Machine-learning estimates, not calculations

At the ML-estimated HSE06 level, the O_Si-P_Si complex in silicon (remark: shallow levels aren't counted) shows a +1/0 level relative to the VBM of 0.73 eV. At the ML-estimated HSE06 level, the Al interstitial with interstitial C as its nearest neighbour in alpha-Al2O3 (R-3c) (remark: shallow levels aren't counted) shows a transition level above valence band (+1/-1) of 7.06 eV. According to ML-HSE06, the In-on-Zr substitution with a single K atom replacing Zr as its nearest neighbour in monoclinic ZrO2 (P21/c) has a binding energy when E_F lies at the host's own trapped hole's level of 0.5 eV. According to ML-estimated HSE06, the Ge_Si-Sc_Si complex in beta-Si3N4 (P63/m) has a binding energy of the -3 complex of -0.68 eV.